# Properties predicted by machine learning for materials that may not exist (not simulated directly)

| Compound | Symmetry | System | Method | Remark | Result |
|---|---|---|---|---|---|
| Sr3SiGeO7 | I4/mmm | - | ML-r²SCAN | without LO-TO splitting | highest optical phonon frequency at Γ 807 cm⁻¹ |
| Hf3Si2 on Ge(001) | - | - | ML-r2SCAN with HSE06 band edges | this method failed a lab check | barrier height Φ_Bn 0.50 eV |
| β-Y5Mg24 | - | Mg–Y antisite pair, charge: 0 | ML-r²SCAN | - | formation energy of a close antisite pair 0.41 eV |
| Ca2RhZn4Ga3 | Pbam | Ga–Zn antisite pair, charge: 0 | ML-r²SCAN | - | formation energy of a close antisite pair -0.03 eV |
| Sr2Cu2Cd | P4/mbm | - | ML-r²SCAN | - | predicted energy band gap 0.00 eV |
| amorphous Si0.86Al0.14O0.203N1.151 | - | - | ML-r2SCAN+rVV10 | a learned potential made the glass | formation energy E_f -1.36 eV per atom |
| InLu3Sb3As(210) slab | Pmn2_1 | - | ML-r²SCAN | - | specific surface energy 0.66 J/m^2 |
| scandium oxysulphide | P6_3/mmc | Mg_Sc defect, in the growth limit that most favours this defect | ML-r2SCAN with HSE06 band edges | further charges may be stable | energy of defect formation with the Fermi level at the gap centre 0.19 eV |
| LuSiBO5 | P31 | - | ML-r²SCAN | - | ε_s 9.7 |
| amorphous Co40Ni33Y27 (at.%) | - | - | ML-r²SCAN | a learned potential made the glass | density (d) 7.08 g/cc |
| Ba2ZnMoO6(10-1) slab | P2_1/c | - | ML-RPBE | - | E_ad of H using RPBE -0.40 eV |
| LiGaS2 | I-42d | neutral Ga vacancy, Ga-rich | ML-r²SCAN | - | defect formation enthalpy ΔH_f 5.53 eV |